SnIn2CdSb4 (I-42m), Cd_i migration, ion charge: 2, path: the easiest by ML-HSE06 on a learned potential's paths => migration energy barrier 0.6 eV
RhScSrS4 (P21/c) by ML-r2SCAN => isotopically pure average lattice thermal conductivity at 300 K (r2SCAN, BTE) 3 W/(m K)
(MgO)0.925(La2O3)0.075 glass by ML-r2SCAN+rVV10 (remark: a learned potential made the glass) => formation energy -3.0 eV per atom
Sn2Au4K (I-4c2) by ML-r2SCAN => predicted band gap Eg 0.0 eV
scandium (Sc) (P63/mmc), dilute Y solute by ML-r2SCAN => solution energy relative to the elemental solute 0.4 eV
Hf3GeO8 (I-42m), substitutional Ga on the Ge site, growth conditions giving the lowest defect formation energy by ML-r2SCAN with HSE06 band edges (remark: further charges may be stable) => ΔHf (EF = E_VBM + Eg/2) -0.5 eV
Al0.8125Ga0.1875Sb/Zn0.875Mg0.125Te on GaSb(001) by ML-HSE06 + spin-orbit coupling (remark: this method failed a lab check) => conduction band step from Al0.8125Ga0.1875Sb to Zn0.875Mg0.125Te 0.1 eV
In5GaS6 (P21/m) by ML-r2SCAN => ΔEf -0.7 eV per atom
PbNb2Ta (Ama2) by ML-r2SCAN => intrinsic resistivity at 300 K 159 μΩ cm
Cd0.75Zn0.25Se/GaP0.375As0.625 interface, coherently strained to (001)-oriented GaAs by ML-HSE06 + spin-orbit coupling (remark: this method failed a lab check) => conduction band step from Zn0.25Cd0.75Se to GaAs0.625P0.375 0.7 eV
bilayer of NaSnCrO3F(OH) by ML-r2SCAN+rVV10 (remark: this method failed a lab check) => W_sep 0.64 J/m^2
BaHf0.25Sn0.75O3/Sr0.5Pb0.5SnO3 on Ca0.5Pb0.5HfO3(001) by an ML model of a dielectric-dependent hybrid + spin-orbit coupling (remark: this method failed a lab check) => conduction band step from BaHf0.25Sn0.75O3 to Sr0.5Pb0.5SnO3 -0.6 eV
Al(110)/1L SnS by ML-r2SCAN+rVV10 with HSE06 band edges (remark: this method failed a lab check) => electron barrier height 0.8 eV
Pt9Zn3Al2Ba12 (C2/m), (110)-oriented surface by ML-r2SCAN => electron work function 2.2 eV
In0.5Ga0.5As/In0.125Al0.875As on InP(001) by ML-HSE06 + spin-orbit coupling (remark: this method failed a lab check) => conduction band step from In0.5Ga0.5As to In0.125Al0.875As 0.7 eV
(La2O3)0.55(HfO2)0.233(TiO2)0.217 glass by ML-r2SCAN+rVV10 (remark: a learned potential made the glass) => density 6.5 g/cm3